Surrogate-model predictions

## A-type La2O3, B on La's site next to interstitial Cl
ML-estimated HSE06 results
remark: shallow levels aren't counted
transition level above valence band (-1/-3): 4.75 eV

## bixbyite In2O3, one Be atom in place of a host In atom immediately neighbouring a single F interstitial
ML-estimated HSE06 results
binding energy when E_F lies at the conduction band's bottom: -0.22 eV